Approximate values from a learned model for real and hypothetical materials (not simulated directly):

With ML-DFT-r2SCAN, we obtain for W₄In₃U₂Li₃O₂₄ in P1̄ an electron effective mass of 30 m_0.

Calculations on BiCsGeO₄ in P2₁ with ML-DFT-HSE06 yield a predicted band gap of 4.80 eV.

Calculations on a (010)-oriented surface of FeCe₃C₃ in Cmcm with ML-DFT-r2SCAN yield a work function φ of 2.23 eV.

Calculations on amorphous Ti47La33Mo20 oxide with ML-r2SCAN+rVV10 (remark: a learned potential made the glass) yield a Young's modulus of 86 GPa.

With ML-HSE06 with spin–orbit coupling, we obtain for the Al₀.₂₅Ga₀.₇₅As₀.₉₃₇₅P₀.₀₆₂₅–In₀.₃₁₂₅Ga₀.₆₈₇₅As₀.₉₃₇₅P₀.₀₆₂₅ heterointerface on a (001) GaAs substrate (remark: this method failed a lab check) a valence band offset Ev(Al₀.₂₅Ga₀.₇₅As₀.₉₃₇₅P₀.₀₆₂₅) − Ev(In₀.₃₁₂₅Ga₀.₆₈₇₅As₀.₉₃₇₅P₀.₀₆₂₅) of -0.26 eV.

With ML-DFT-r2SCAN, we obtain for an isolated Al impurity in Ir in Fm3̄m a heat of solution ΔH_sol from the pure element of -1.69 eV.

With ML-r2SCAN with HSE06 band edges, we obtain for zinc oxide (0001) contacted by nickel monophosphide (remark: this method failed a lab check) an n-type barrier height of -0.08 eV.

With ML-DFT-r2SCAN, we obtain for CaLaSi₃PdRh₂ in P3m1 a predicted band gap of 0.00 eV.

Calculations on the tetragonal NbIr(101)/cubic dysprosium oxide (110) interface with ML-r2SCAN+rVV10 (remark: this method failed a lab check) yield an ideal work of separation of 1.90 J/m2.

With ML-PBEsol+U, we obtain for LaCeSbO6 in P312 a low-frequency dielectric constant of 20.3.

With ML-DFT-r2SCAN, we obtain for SnMgNa₂ in P6₃/mmc an optical permittivity ε_opt of 15.0.

With ML-DFT-r2SCAN, we obtain for EuTaO4 in Cmc21 a hole mass of 5.0 m_0.

With ML-DFT-r2SCAN, we obtain for Ti3Au on 3C-SiC(110) a γ_int of 1.38 J/m2.

Calculations on a (001)-oriented surface of In₂Y₅ in C2/c with ML-DFT-r2SCAN yield a work function φ of 3.30 eV.

Calculations on tantalum(110)/cubic perovskite-type potassium magnesium fluoride (110) with ML-r2SCAN+rVV10 (remark: this method failed a lab check) yield an ideal work of separation of 0.87 J/m2.

With ML-DFT-PBEsol, we obtain for NbLu3C4 in Pm-3m an intrinsic resistivity at 300 K of 17.9 μΩ·cm.

Calculations on CoP₂ in Pa3̄ with ML-DFT-r2SCAN yield an intrinsic resistivity at 300 K of 37.8 μΩ·cm.

Calculations on a-Si–Ba–O–N (35.6 at.% Si, 2.7 at.% Ba, 37.7 at.% O and 24.1 at.% N) with ML-r2SCAN+rVV10 (remark: a learned potential made the glass) yield a mass density (ρ) of 2.87 g/cm3.

Calculations on ruthenium aluminide (110)/Mn5Si3-type pentatitanium trisilicide (101̄0) with ML-r2SCAN+rVV10 (remark: this method failed a lab check) yield an ideal work of separation of 4.34 J/m2.

Calculations on a neutral Ag vacancy defect in Al₃AgAs₂O₂ in P4̄m2 (Ag-rich) with ML-DFT-r2SCAN yield an E_form of 0.21 eV.

With an ML model of a dielectric-dependent hybrid with spin–orbit coupling, we obtain for the β-AlGa₀.₅In₀.₅O₃–β-Ga₁.₅Al₀.₅O₃ heterointerface on a (2̄01) β-Al₁.₂₅Ga₀.₇₅O₃ substrate (remark: this method failed a lab check) a conduction band offset Ec(β-Al₀.₅Ga₁.₅O₃) − Ec(β-AlIn₀.₅Ga₀.₅O₃) of 0.22 eV.

With ML-BEEF-vdW, on RPBE's structures, we obtain for a (102)-oriented surface of FeSrB in P4/nmm an energy of adsorption Ead of nitrogen at the BEEF-vdW level of -1.42 eV.

With ML-DFT-r2SCAN, we obtain for a (111)-oriented surface of Ni₉Fe₂Sb in P4/mmm a specific surface energy of 2.03 J/m2.

With ML-DFT-HSE06, we obtain for a Mo vacancy defect in Mo₂Sn₃Ag₁₂Ga₄S₂₃ in P2₁ (remark: further charges may be stable) a charge-state transition level (0/-) referenced to the VBM of 0.82 eV.

Calculations on Tb₅O₁₀Te₂Cl₃ in C2/m with ML-DFT-r2SCAN yield a low-frequency dielectric constant of 16.0.

Calculations on AgCaTeF in P4/nmm with ML-DFT-r2SCAN yield an electron effective mass of 0.29 m_0.

Calculations on the germanium–indium phosphide heterointerface on a (001) In₀.₃₇₅Al₀.₆₂₅As substrate with ML-HSE06 with spin–orbit coupling (remark: this method failed a lab check) yield a conduction band offset Ec(InP) − Ec(Ge) of 0.13 eV.

With ML-r2SCAN+rVV10 with HSE06 band edges, we obtain for a Td-MoTe₂ contact to antimony telluride monolayer (remark: this method failed a lab check) an n-type barrier height of 0.32 eV.

With ML-DFT-r2SCAN, we obtain for H-terminated diamond(100) contacted by Pt₅Ga₃ a γ_int of 1.34 J/m2.

With ML-r2SCAN+rVV10, we obtain for CaNbAsAu₂ in P3̄m1 a predicted band gap of 0.00 eV.

Calculations on a neutral Ir vacancy defect in Ir₃NbHf₄ in I4/mmm (Ir-rich) with ML-DFT-r2SCAN yield an E_form of 2.87 eV.

With ML-r2SCAN with HSE06's shift, we obtain for a-Al–Si–Sr–Ta–O (15.8 at.% Al, 13.2 at.% Si, 4 at.% Sr, 3.7 at.% Ta and 63.3 at.% O) (remark: a learned potential made the glass; this method failed a lab check) a predicted Tauc bandgap Eg of 5.68 eV.